ML-r²SCAN predicts that SiO₂/HfO₂ (amorphous, oxide dipole layer with Ca/Ge = 75/25) (remark: a learned potential made the glass; this method failed a lab check; the HfO2 is largely crystalline) has a threshold voltage shift of -0.689 V.